Machine-learning estimates

| compound | symmetry | system | method | result |
|---|---|---|---|---|
| KNiO4Sb | Cm | evaluated at temperature T = 300 K | ML-r2SCAN+U | isotopically pure lattice thermal conductivity 6.1 W/(m K) |
| K2O6Sc2Sn | C2/m | evaluated at temperature T = 300 K | ML-r2SCAN+rVV10 | isotopically pure lattice thermal conductivity 7.2 W/(m K) |
| AgSTeY | P-1 | evaluated at temperature T = 300 K | ML-DFT (r2SCAN) | isotopically pure lattice thermal conductivity 0.94 W/(m K) |
| AuLi3O3 | P42/mnm | evaluated at temperature T = 300 K | ML-DFT (r2SCAN) | isotopically pure lattice thermal conductivity 6.1 W/(m K) |
| FeAlF6 | R-3 | at 300 K | ML-r2SCAN+U | isotopically pure lattice thermal conductivity 9.7 W/(m K) |
| Li2MnO6Pt | C2 | evaluated at temperature T = 300 K | ML-DFT (r2SCAN) | isotopically pure lattice thermal conductivity 8.1 W/(m K) |
| InSbSe4 | I-4 | - | ML-r2SCAN+rVV10 | mean lattice thermal conductivity with one isotope of each element at 300 K by the Boltzmann equation in r2SCAN 1.79 W/(m K) |
| MgMoO4 | P-1 | evaluated at temperature T = 300 K | ML-DFT (r2SCAN) | isotopically pure lattice thermal conductivity 2.31 W/(m K) |